Estimates, from a fitted model

# ML-estimated formation enthalpy [eV/atom]; ML-estimated α_L [10⁻⁶/K]
lead tetrabromide, -0.56 32.3
La₂O₂N₂, -2.41 12.8
La₃B₂Sn₇, -0.56 13.4
SnCl₃, -1.13 28.5
Y₀.₁Gd₀.₉MgO₂.₉₆₈, -3.36 10.4
La3Ge2F13, -3.67 16.3
P6/mmm Ni₄SiSm, -0.58 11.9
MnCu, -0.02 15.6